{"formula": "hexagonal manganese bismuth (10-11)/tetragonal Cu2CdSnTe4 (001) stack", "xc": "ML-r2SCAN+rVV10 with HSE06 band edges", "remark": "this method failed a lab check", "ΦBn [eV]": 0.19}
{"formula": "Fm-3m Al(100) on I4/mmm CaO2(001), fit 2", "xc": "ML-r2SCAN+rVV10 with HSE06 band edges", "remark": "this method failed a lab check", "ΦBn [eV]": 2.55}
{"formula": "cubic HoRh (111)/orthorhombic Ca3GeO (110) stack", "xc": "ML-r2SCAN+rVV10 with HSE06 band edges", "remark": "this method failed a lab check; 4f levels left out", "ΦBn [eV]": 0.78}
{"formula": "Fm-3m Pd(111) on P63mc PbI2(0001) [4H polytype]", "xc": "ML-r2SCAN+rVV10 with HSE06 band edges", "remark": "this method failed a lab check", "ΦBn [eV]": 0.21}
{"formula": "cubic FeCo (110)/cubic cuprous oxide (111) stack", "xc": "ML-r2SCAN+rVV10 with HSE06 band edges", "remark": "this method failed a lab check", "ΦBn [eV]": 0.88}
{"formula": "I4/mmm La2BiO2(101) on Pnma Ca2SiO4(010)", "xc": "ML-r2SCAN+rVV10 with HSE06 band edges", "remark": "this method failed a lab check", "ΦBn [eV]": 1.67}
{"formula": "cubic platinum (110)/cubic holmium nitride (100) stack", "xc": "ML-r2SCAN+rVV10 with HSE06 band edges", "remark": "this method failed a lab check; 4f levels left out", "ΦBn [eV]": 0.13}
{"formula": "cubic aluminum (111)/orthorhombic distrontium silicide (001) stack", "xc": "ML-r2SCAN+rVV10 with HSE06 band edges", "remark": "this method failed a lab check", "ΦBn [eV]": 0.40}
{"formula": "hexagonal Ta2GaC (0001)/tetragonal copper aluminum diselenide (101) stack", "xc": "ML-r2SCAN+rVV10 with HSE06 band edges", "remark": "this method failed a lab check", "ΦBn [eV]": 1.00}
{"formula": "tetragonal titanium diantimonide (101)/rhombohedral ScAlCO (01-12) stack", "xc": "ML-r2SCAN+rVV10 with HSE06 band edges", "remark": "this method failed a lab check", "ΦBn [eV]": 0.57}
{"formula": "monoclinic Nb2Se3 (10-1)/rhombohedral bismuth telluride (0001) stack", "xc": "ML-r2SCAN+rVV10 with HSE06 band edges", "remark": "this method failed a lab check", "ΦBn [eV]": -0.41}
{"formula": "Pm-3m MgAg(100) on Cmce P(010)", "xc": "ML-r2SCAN+rVV10 with HSE06 band edges", "remark": "this method failed a lab check", "ΦBn [eV]": 0.26}